According to ML-r2SCAN+rVV10, amorphous C61Sc39 oxide (remark: a learned potential made the glass) has an elastic modulus (E) of 68 GPa.
At the ML-r2SCAN+U level, the (1 1 0) surface of NbO3Sc (Cmc21, #36) (from the bulk band edges) shows an ionisation energy of 3.9 eV.
According to ML-r2SCAN meta-GGA, a dilute Si solute in Os (P63/mmc) has an enthalpy of dissolution of the solute from its elemental form of 0.7 eV.
At the ML-r2SCAN meta-GGA level, amorphous Zr29.1Y5.1O65.8 (remark: a learned potential made the glass) shows a DC dielectric constant of 23.
According to ML-r2SCAN meta-GGA, the (1 1 0) surface of AuCo2Y3Zn4Zr (C2/c, #15) has a surface energy of 1.4 J/m².
According to ML-r2SCAN+rVV10, C8H18BrLiN2O4 (P21, #4) has an effective hole mass of 13 mₑ.
At the ML-r2SCAN+rVV10 level, Bi2OSe2 (C2/m, #12) (remark: without LO-TO splitting) shows a highest Γ-point phonon frequency of 567 cm-1.
At the ML-r2SCAN meta-GGA level, InNi7S16 (R-3, #148) shows an intraband plasma frequency of 1.4 eV.
According to ML-r2SCAN+rVV10, the (1 1 0) surface of CF8Ge (P-43m, #215) has a surface energy of 0.1 J/m².
At the ML-r2SCAN meta-GGA level, Ca2Cu3Ge2 (C2/m, #12) shows an intraband plasma frequency of 4.0 eV.
At the ML-HSE06 hybrid DFT level, the (1 3 0) surface of Ca2NNbO3 (Cmcm, #63) (from the bulk band edges) shows an ionisation energy of 4.3 eV.
At the ML-r2SCAN meta-GGA level, GeRb2Se3 (P-1, #2) shows a r2SCAN electronic dielectric constant of 4.0.
At the ML-r2SCAN meta-GGA level, ordered ScTa0.25Nb0.75S4 (Pmm2, #25) shows a shear modulus of 20 GPa.
According to ML-r2SCAN+rVV10 with HSE06 band edges, ZrSiSe/ML SnSe2 (remark: this method failed a lab check) has an electron barrier height of 0.2 eV.
At the ML-r2SCAN+rVV10 level, Ag2Br4Zn (Fd-3m, #227) (temperature: 300) shows an isotopically pure average lattice thermal conductivity at 300 K (r2SCAN, BTE) of 0.4 W/(m K).
At the ML-r2SCAN+rVV10 with HSE06 band edges level, I4/mmm Sr4P2O(101) on P21/c TaON(11-1) shows a VBO (Sr4P2O − TaON) of 2.2 eV.
At the ML-HSE06 + SOC level, the junction between InGaP (62.5% In) and In0.125Al0.375Ga0.5P, coherently strained to (001)-oriented AlAs (remark: this method failed a lab check) shows a CBO (In0.125Al0.375Ga0.5P − In0.625Ga0.375P) of 0.0 eV.
According to ML-r2SCAN+rVV10 with HSE06 band edges, monoclinic HfSe3(001) deposited on cubic La2O3(110) has a VBO (HfSe3 − La2O3) of 0.2 eV.
According to ML-r2SCAN meta-GGA, BP(110) covered by Ti5Si3 has an interfacial energy of 1.2 J/m².
At the ML-r2SCAN, quasi-harmonic to first order level, AlNb15Ni5S12Ti3 (P4mm, #99) shows an α_V/3 at 300 K (r2SCAN) of 9 ppm/°C.
At the ML-r2SCAN meta-GGA level, the Mn_Re–Re_Mn double antisite in Mn23Re6 (Fmm2, #42) (charge: 0) shows a ΔE for site exchange of a nearby atom pair of -0.1 eV.
At the ML-r2SCAN, averaged at 300 K, over all directions level, Bi2O5Te (C2, #5) shows an average hole effective mass of 2.0 mₑ.
At the ML-r2SCAN meta-GGA level, LiGe2BO6 (Pccn) shows a B_0 of 89 GPa.
At the ML model of a learned potential level, amorphous gallium-antimony-tellurium-sulfur (9 at.% Ga, 13 at.% Sb, 22 at.% Te and 56 at.% S) shows a volumetric mass density of 4.1 g/cm^3.